Rough figures, taken from calculations and perturbed at random

Crystal & Symmetry & System & Theory & Ε(0/-2) − E_V [eV] \\
\hline
polar orthorhombic HfO2 & Pca21 & Zr in place of one Hf atom paired with an O atom at an interstitial site & approximate HSE06 & 2.49 \\